Surrogate-model predictions

ML-r²SCAN+rVV10 gives I4/m Ti5Te4(100) on Fm-3m Rb2TeCl6(110) (remark: this method failed a lab check: work of separation) an ideal work of separation of 0.59 J/m².
ML-r²SCAN+rVV10 gives the tetragonal CrO<sub>2</sub>(110)/tetragonal PdHg(110) interface an ideal work of separation of 1.27 J/m².
ML-r²SCAN+rVV10 gives the hexagonal AuSn(0001)/rhombohedral Ti<sub>2</sub>O<sub>3</sub>(0001) interface an ideal work of separation of 1.84 J/m².
ML-r²SCAN+rVV10 gives the orthorhombic ScSi(111)/tetragonal CaGeN<sub>2</sub>(110) interface (remark: this method failed a lab check: work of separation) an ideal work of separation of 1.7 J/m².
ML-r²SCAN+rVV10 predicts that the cubic GdSb(100)/hexagonal Be(10-11) interface has an ideal work of separation of 1.57 J/m².
ML-r²SCAN+rVV10 gives the cubic YNi<sub>2</sub>(110)/cubic TmTl(110) interface an ideal work of separation of 2.85 J/m².
ML-r²SCAN+rVV10 gives the cubic Mo(100)/hexagonal CdS(11-20) interface (remark: this method failed a lab check: work of separation) an ideal work of separation of 2.34 J/m².
ML-r²SCAN+rVV10 predicts that the hexagonal Zr<sub>5</sub>Ge<sub>3</sub>(10-10)/cubic Ir(100) interface has an ideal work of separation of 5.65 J/m².